ML estimates for real and hypothetical materials

compound; space group; case; theory; remark; formation energy with Fermi level in mid gap [eV]
cubic zirconium nickel tin (ZrNiSn); No. 216; P_Sn defect, optimal growth conditions for forming the defect; ML-r2SCAN with HSE06 band edges; further charges may be stable; 0.35